Approximate values from a learned model for possibly hypothetical materials (not simulated directly)

compound & space group & case & functional & remark & result \\
\hline
ZrNi2Ga on GaN(0001) & - & - & ML-r2SCAN with HSE06 band edges & this method failed a lab check & n-type SBH 0.8 eV \\
Ba11 Cd6 Sb12 & C2/m & V_Sb & ML-hybrid DFT (HSE06) & further charges may be stable & (0/−) charge transition level above the VBM 0.6 eV \\
O8 Se3 Sr2 & C222 & - & ML-DFT (r2SCAN) & - & κL (avg., isotopically pure, 300 K, r2SCAN-BTE) 1.0 W/m·K \\
amorphous SiO2/HfO2 gate stack with 75% Mg–25% Eu oxide dipole layer & - & - & ML-DFT (r2SCAN) & a learned potential made the glass; this method failed a lab check; the HfO2 is largely crystalline & Vth change -0.37 V \\